Task: estimate the ML-r2SCAN+rVV10 result for a K(110)/Li$_{3}$PO$_{4}$(110) stack (remark: this method failed a lab check).
Answer: reversible work per unit area to separate the interface into two free surfaces 0.20 J/m²

Q: What does ML-r2SCAN+rVV10 give for an In(101)/SrF$_{2}$(111) stack (remark: this method failed a lab check)?
A: The reversible work per unit area to separate the interface into two free surfaces is 0.31 J/m².

Q: What does ML-r2SCAN+rVV10 give for Li(110) on Al2O3(11−20) (corundum structure) (remark: this method failed a lab check)?
A: The reversible work per unit area to separate the interface into two free surfaces is 1.49 J/m².

Q: What does ML-r2SCAN+rVV10 give for a NiAl(110)/Ti$_{2}$N(101) stack (remark: this method failed a lab check)?
A: The reversible work per unit area to separate the interface into two free surfaces is 2.79 J/m².

Q: What does ML-r2SCAN+rVV10 give for a W(110)/Pd$_{2}$Si(0001) stack (remark: this method failed a lab check)?
A: The reversible work per unit area to separate the interface into two free surfaces is 3.84 J/m².

Task: estimate the ML-r2SCAN+rVV10 result for Sr(111) on La2SiO5(−101) (X1 oxyorthosilicate structure) (remark: this method failed a lab check).
Answer: reversible work per unit area to separate the interface into two free surfaces 0.82 J/m²

Task: estimate the ML-r2SCAN+rVV10 result for an Ag(001)/BaO(110) stack (remark: this method failed a lab check).
Answer: reversible work per unit area to separate the interface into two free surfaces 0.86 J/m²

Task: estimate the ML-r2SCAN+rVV10 result for a Ni(111)/WSi$_{2}$(101) stack (remark: this method failed a lab check).
Answer: reversible work per unit area to separate the interface into two free surfaces 4.28 J/m²

Task: estimate the ML-r2SCAN+rVV10 result for a Ta(110)/MoB(112) stack (remark: this method failed a lab check).
Answer: reversible work per unit area to separate the interface into two free surfaces 5.12 J/m²

Task: estimate the ML-r2SCAN+rVV10 result for Al(001) on TiN(001) (rock salt structure) (remark: this method failed a lab check).
Answer: reversible work per unit area to separate the interface into two free surfaces 1.39 J/m²

Task: estimate the ML-r2SCAN+rVV10 result for a Fe(110)/LaB$_{6}$(111) stack (remark: this method failed a lab check).
Answer: reversible work per unit area to separate the interface into two free surfaces 2.92 J/m²

Q: What does ML-r2SCAN+rVV10 give for a Cu$_{3}$Au(111)/NbN(001) stack (remark: this method failed a lab check)?
A: The reversible work per unit area to separate the interface into two free surfaces is 2.05 J/m².

Task: estimate the ML-r2SCAN+rVV10 result for a RuAl(110)/tungsten carbide-structured TaN(10−10) stack (remark: this method failed a lab check).
Answer: reversible work per unit area to separate the interface into two free surfaces 2.85 J/m²

Q: What does ML-r2SCAN+rVV10 give for a Cu(001)/Li$_{3}$PO$_{4}$(110) stack (remark: this method failed a lab check)?
A: The reversible work per unit area to separate the interface into two free surfaces is 0.52 J/m².

Q: What does ML-r2SCAN+rVV10 give for an In(101)/B-ended YB$_{2}$(0001) stack (remark: this method failed a lab check)?
A: The reversible work per unit area to separate the interface into two free surfaces is 2.55 J/m².

Q: What does ML-r2SCAN+rVV10 give for a Cd(0001)/CaZrO$_{3}$(001) stack (remark: this method failed a lab check)?
A: The reversible work per unit area to separate the interface into two free surfaces is 0.62 J/m².

Q: What does ML-r2SCAN+rVV10 give for Ag(111) on Ga2O3(11−20) (corundum structure) (remark: this method failed a lab check)?
A: The reversible work per unit area to separate the interface into two free surfaces is 0.86 J/m².

Q: What does ML-r2SCAN+rVV10 give for a Sn(100)/VC(001) stack (remark: this method failed a lab check)?
A: The reversible work per unit area to separate the interface into two free surfaces is 1.10 J/m².

Q: What does ML-r2SCAN+rVV10 give for a Pb(111)/HfGeO$_{4}$(001) stack (remark: this method failed a lab check)?
A: The reversible work per unit area to separate the interface into two free surfaces is 0.37 J/m².

Task: estimate the ML-r2SCAN+rVV10 result for a Ga(010)/TaSi$_{2}$(0001) stack (remark: this method failed a lab check).
Answer: reversible work per unit area to separate the interface into two free surfaces 2.51 J/m²

Q: What does ML-r2SCAN+rVV10 give for an Os(0001)/TiAl-ended Ti$_{3}$AlC(001) stack (remark: this method failed a lab check)?
A: The reversible work per unit area to separate the interface into two free surfaces is 4.49 J/m².

Task: estimate the ML-r2SCAN+rVV10 result for a Cr(110)/PdSi(011) stack (remark: this method failed a lab check).
Answer: reversible work per unit area to separate the interface into two free surfaces 3.46 J/m²

Q: What does ML-r2SCAN+rVV10 give for a RuAl(110)/YSi(111) stack (remark: this method failed a lab check)?
A: The reversible work per unit area to separate the interface into two free surfaces is 3.10 J/m².

Task: estimate the ML-r2SCAN+rVV10 result for Pb(111) on La2SiO5(100) (X1 oxyorthosilicate structure) (remark: this method failed a lab check).
Answer: reversible work per unit area to separate the interface into two free surfaces 0.58 J/m²

Task: estimate the ML-r2SCAN+rVV10 result for a V(110)/W$_{2}$B(101) stack (remark: this method failed a lab check).
Answer: reversible work per unit area to separate the interface into two free surfaces 5.64 J/m²

Task: estimate the ML-r2SCAN+rVV10 result for Pt(001) on SiO2(101) (α-cristobalite structure) (remark: this method failed a lab check).
Answer: reversible work per unit area to separate the interface into two free surfaces 0.37 J/m²

Task: estimate the ML-r2SCAN+rVV10 result for Pd(111) on Nb-ended Nb2AlC(0001) (211 MAX structure) (remark: this method failed a lab check).
Answer: reversible work per unit area to separate the interface into two free surfaces 5.54 J/m²

Task: estimate the ML-r2SCAN+rVV10 result for Ta(110) on NbB(010) (CrB structure) (remark: this method failed a lab check).
Answer: reversible work per unit area to separate the interface into two free surfaces 4.81 J/m²

Task: estimate the ML-r2SCAN+rVV10 result for an Au(001)/NbC(001) stack (remark: this method failed a lab check).
Answer: reversible work per unit area to separate the interface into two free surfaces 1.95 J/m²

Task: estimate the ML-r2SCAN+rVV10 result for an Al$_{3}$Sc(111)/SrMoO$_{3}$(110) stack (remark: this method failed a lab check).
Answer: reversible work per unit area to separate the interface into two free surfaces 2.01 J/m²

Q: What does ML-r2SCAN+rVV10 give for a Sn(100)/AlF$_{3}$(11−20) stack (remark: this method failed a lab check)?
A: The reversible work per unit area to separate the interface into two free surfaces is 0.23 J/m².

Q: What does ML-r2SCAN+rVV10 give for a Cr(110)/TiSi(110) stack (remark: this method failed a lab check)?
A: The reversible work per unit area to separate the interface into two free surfaces is 3.51 J/m².